Estimates for ideal, clean interfaces

- Pmmn Cu3Al(100) deposited on R-3 NiTiO3(0001): estimated r2SCAN+rVV10 (remark: this method failed a lab check: work of separation) work of separation 1.92 J/m²